Ca4Ir3O10 (P1)
functional: ML-DFT (r2SCAN)
average sound velocity: 3.06 km/s

orthorhombic Mg2ScV4SnN4 (#65)
functional: ML-DFT (r2SCAN)
average sound velocity: 4.68 km/s

rhombohedral ScSbPdPt (#166)
functional: ML-DFT (r2SCAN)
average sound velocity: 1.74 km/s

tetragonal Sr2Pd3ZnAl4 (#115)
functional: ML-DFT (r2SCAN)
average sound velocity: 2.17 km/s

Mn2PdS6 (P-31m)
functional: ML-r²SCAN+rVV10
average sound velocity: 2.73 km/s

triclinic BeAlCo3Si6Rh4 (#1)
functional: ML-DFT (r2SCAN)
average sound velocity: 4.22 km/s

hexagonal Ti3In3GeSi2 (#189)
functional: ML-DFT (r2SCAN)
average sound velocity: 2.97 km/s

triclinic In2O(ScO4) (#2)
functional: ML-DFT (r2SCAN)
average sound velocity: 3.60 km/s

tetragonal ScTi2Pt9 (#123)
functional: ML-DFT (r2SCAN)
average sound velocity: 2.86 km/s

hexagonal Ba2AuZnSn2 (#187)
functional: ML-DFT (r2SCAN)
average sound velocity: 2.07 km/s

tetragonal Mg5Zn4Sn (#123)
functional: ML-DFT (r2SCAN)
average sound velocity: 2.02 km/s

Na6Br5Cl (C2/m)
functional: ML-r²SCAN+rVV10
average sound velocity: 2.37 km/s

tetragonal Hf2Pt2GaSb (#122)
functional: ML-DFT (r2SCAN)
average sound velocity: 2.58 km/s

monoclinic Cd3O2Br2 (#14)
functional: ML-DFT (r2SCAN)
average sound velocity: 1.94 km/s

triclinic C3H6NaO7As (#2)
functional: ML-r²SCAN+rVV10
average sound velocity: 2.67 km/s

orthorhombic HfBa2NiPt2Al3 (#38)
functional: ML-DFT (r2SCAN)
average sound velocity: 2.14 km/s

La2Pd2Ga3 (C2/m)
functional: ML-DFT (r2SCAN)
average sound velocity: 2.07 km/s

cubic Nb6RuPt (#200)
functional: ML-DFT (r2SCAN)
average sound velocity: 3.47 km/s

orthorhombic HfPSe (#71)
functional: ML-DFT (r2SCAN)
average sound velocity: 3.28 km/s

cubic MgFe2Ge (#225)
functional: ML-DFT (r2SCAN)
average sound velocity: 3.05 km/s

tetragonal Ca2CoPt5B2 (#127)
functional: ML-DFT (r2SCAN)
average sound velocity: 2.39 km/s

triclinic Na3As2PF18 (#2)
functional: ML-DFT (r2SCAN)
average sound velocity: 1.93 km/s

tetragonal Sc2Mg2Ag3Zn (#115)
functional: ML-DFT (r2SCAN)
average sound velocity: 2.71 km/s

hexagonal Ta2Mn3Ge (#194)
functional: ML-DFT (r2SCAN)
average sound velocity: 3.53 km/s